Machine-learning estimates, not calculations

## hexagonal La2O3, nearest-neighbour pair of the Li interstitial and Sb occupying one La site
ML-estimated HSE06 results
binding energy (positive if they attract) (between neutral defects): 0.91 eV

## 2H-AlN, 1NN complex of Ge at a site normally held by Al with the Re-on-Al substitution
ML-HSE06 results
pair binding energy (Ge_Al(-1) + Re_Al(0) → Ge_Al–Re_Al(-1)): 0.9 eV

## 4H-SiC, F_C-Mn_C pair
surrogate HSE06 results
binding energy in the neutral charge state: 2.54 eV

## zinc-blende GaSb, vacancy on the Sb sublattice next to substitutional I on the Sb site
ML-predicted HSE06 results
binding energy (positive if they attract) (I_Sb(0) + v_Sb(-1) → I_Sb–v_Sb(-1)): 0.87 eV

## fluorite CaF2, C on Ca's site next to Ga on F's site
ML-predicted HSE06 results
binding energy for E_F pinned at the conduction band's bottom: 2.01 eV

## zinc-blende GaAs in F-43m, complex of Be replacing a Ga atom and Ca substituting for Ga
estimated HSE06 results
complex binding energy with E_F at the conduction band's bottom: -0.17 eV

## monoclinic HfO2 in P21/c, Na in place of one Hf atom paired with substitutional Ti on the Hf sublattice
surrogate HSE06 results
binding energy evaluated at the host's own trapped hole's level: 0.17 eV

## bixbyite Y2O3, Ge at a site normally held by Y as a nearest neighbour of interstitial Cl
surrogate HSE06 results
neutral-state association energy: 2.57 eV

## germanium, substitutional arsenic on the germanium sublattice paired with substitutional tellurium on the germanium sublattice
surrogate HSE06 results
binding energy with the Fermi level at mid-gap: -0.46 eV

## β-Ga2O3, nearest-neighbour pair of a single Re atom replacing Ga and one C atom in place of a host O atom
ML-estimated HSE06 results
neutral complex dissociation energy: 1.66 eV

## hafnon, HfSiO4, nearest-neighbor pair of a Ni atom at an interstitial site and a Re atom occupying a Hf site
surrogate HSE06 results
pair binding energy at total charge -1: 1.28 eV

## α-Al2O3 in R-3c, complex of a Be atom at an interstitial site and a Cu interstitial
estimated HSE06 results
binding energy of the complex formed via Be_i(0) + Cu_i(-1) → Be_i–Cu_i(-1): 1.05 eV